Machine-learning estimates, not calculations

[surrogate r2SCAN+rVV10] HfSi(111)–V(110) interface (remark: this method has passed no lab check, and failed one on pairs that react): work of separation = 4.13 J/m^2
[surrogate r2SCAN+rVV10] WP2(010) [Cmc2_1] on a Sr2In2O5(100) [Ima2] substrate (remark: this method failed a lab check: work of separation): work of separation = 1.72 J/m^2
[surrogate r2SCAN+rVV10] NaHF2(11-20) [R-3m] on a C(110) [Fd-3m] substrate: work of separation = 0.79 J/m^2
[surrogate r2SCAN+rVV10] CrB4(100) [Pnnm] on a Pd7Se2(001) [P2_1/c] substrate: work of separation = 4.06 J/m^2
[surrogate r2SCAN+rVV10] Sb2Te(0001) [P-3m1] on a Co2Si(101) [Pnma] substrate: work of separation = 1.99 J/m^2
[surrogate r2SCAN+rVV10] RuB2(110) [Pmmn] on a Rh(100) [Fm-3m] substrate: work of separation = 4.95 J/m^2
[surrogate r2SCAN+rVV10] Nb3B2(100) [P4/mbm] on a CdS(11-20) [P6_3mc] substrate (remark: this method failed a lab check: work of separation): work of separation = 2.16 J/m^2
[surrogate r2SCAN+rVV10] LaCuO3(01-12) [R-3c] on a ScPt(110) [Pm-3m] substrate: work of separation = 5.78 J/m^2
[surrogate r2SCAN+rVV10] NiSi(011)–Al(111) interface (remark: this method has passed no lab check, and failed one on pairs that react): work of separation = 2.33 J/m^2
[surrogate r2SCAN+rVV10] V3B2(201) [P4/mbm] on a CuInSe2(110) [I-42d] substrate (remark: this method failed a lab check: work of separation): work of separation = 2.17 J/m^2
[surrogate r2SCAN+rVV10] NbGe2(10-10) [P6_222] on a LaPb3(110) [Pm-3m] substrate: work of separation = 2.1 J/m^2
[surrogate r2SCAN+rVV10] ZrAl3(101) [I4/mmm] on a ZrC(100) [Fm-3m] substrate: work of separation = 2.53 J/m^2
[surrogate r2SCAN+rVV10] W(111) [Pm-3n] on a CaMg2Bi2(0001) [P-3m1] substrate (remark: this method failed a lab check: work of separation): work of separation = 2.6 J/m^2
[surrogate r2SCAN+rVV10] RuAl(100) [Pm-3m] on a CsCl(100) [Pm-3m] substrate (remark: this method failed a lab check: work of separation): work of separation = 0.93 J/m^2
[surrogate r2SCAN+rVV10] I4/mmm Pt2Si(112) on P-3m1 Li2CeP2(0001) (remark: this method failed a lab check: work of separation): work of separation = 1.42 J/m^2
[surrogate r2SCAN+rVV10] ZrN(100) [Fm-3m] on a Ga2O3(01-12) [R-3c] substrate (remark: this method failed a lab check: work of separation): work of separation = 1.83 J/m^2
[surrogate r2SCAN+rVV10] P6422 TaSi2(10-11) on R-3m Sr2NI(0001) (remark: this method failed a lab check: work of separation): work of separation = 0.23 J/m^2
[surrogate r2SCAN+rVV10] ThRh3(110) [Pm-3m] on a CaZrO3(001) [Pnma] substrate (remark: this method failed a lab check: work of separation): work of separation = 2.05 J/m^2
[surrogate r2SCAN+rVV10] Mg4Nb2O9(0001) [P-3c1] on a Cr2O3(0001) [R-3c] substrate: work of separation = 2.84 J/m^2
[surrogate r2SCAN+rVV10] VB2(10-11) [P6/mmm] on a ZrAl3(001) [I4/mmm] substrate: work of separation = 3.25 J/m^2
[surrogate r2SCAN+rVV10] Sc2C(0001) [P-3m1] on a Mo3Te4(10-11) [R-3] substrate: work of separation = 2.22 J/m^2
[surrogate r2SCAN+rVV10] P63/mmc Zr(10-11) on Im-3m Na(100): work of separation = 1.11 J/m^2
[surrogate r2SCAN+rVV10] Y2C(0001) [R-3m] on a Ba3As2O8(0001) [R-3m] substrate (remark: this method failed a lab check: work of separation): work of separation = 0.52 J/m^2
[surrogate r2SCAN+rVV10] P42/mnm FeF2(110) on P63mc ZnO(10-10): work of separation = 1.13 J/m^2
[surrogate r2SCAN+rVV10] PtTe2(0001) [P-3m1] on an Y5Si3(0001) [P6_3/mcm] substrate: work of separation = 2.09 J/m^2
[surrogate r2SCAN+rVV10] WSi-terminated W5Si3(110)–Au(001) interface (remark: this method has passed no lab check, and failed one on pairs that react): work of separation = 3.41 J/m^2
[surrogate r2SCAN+rVV10] NbP(103) [I4_1md] on a WB2(0001) [P6_3/mmc] substrate: work of separation = 4.39 J/m^2
[surrogate r2SCAN+rVV10] ZrGe(010) [Pnma] on a CuInSe2(101) [I-42d] substrate (remark: this method failed a lab check: work of separation): work of separation = 1.56 J/m^2
[surrogate r2SCAN+rVV10] Al(100) [Fm-3m] on an InGaAs2(001) [P-4m2] [zincblende (100)] substrate (remark: this method failed a lab check: work of separation): work of separation = 1.12 J/m^2
[surrogate r2SCAN+rVV10] Pd(110) [Fm-3m] on a LaNbO4(22-1) [C2/c] substrate (remark: this method failed a lab check: work of separation): work of separation = 1.25 J/m^2
[surrogate r2SCAN+rVV10] Fm-3m YSb(100) on I41/amd Sn(100): work of separation = 0.81 J/m^2
[surrogate r2SCAN+rVV10] Im-3m V(100) on P63mc BeO(10-10) (remark: this method failed a lab check: work of separation): work of separation = 1.22 J/m^2